Output of a DFT surrogate (not simulated directly):

[ML-DFT (r2SCAN)] intermetallic Ba2Cr4NiAg (Amm2): reflectance (650 nm) = 47 %
[ML-DFT (r2SCAN)] GeZn2Ag2 (C2/m): reflectance (650 nm) = 69 %
[ML-DFT (r2SCAN)] lanthanum manganese phosphide LaMn2P2 (I4/mmm): reflectance (650 nm) = 45 %
[ML-DFT (r2SCAN)] intermetallic Y3Th3Sn4Pd14 (I-4): reflectance (650 nm) = 52 %
[ML-DFT (r2SCAN)] intermetallic La2CuAl2 (P4/mbm): reflectance (650 nm) = 58 %
[ML-DFT (r2SCAN)] indium magnesium phosphide InMg2P2 (I4/mmm): reflectance (650 nm) = 32 %
[ML-DFT (r2SCAN)] intermetallic Ag2Bi (Fd-3m): reflectance (650 nm) = 61 %
[ML-DFT (r2SCAN)] intermetallic CaMgIn2 (Fm-3m): reflectance (650 nm) = 84 %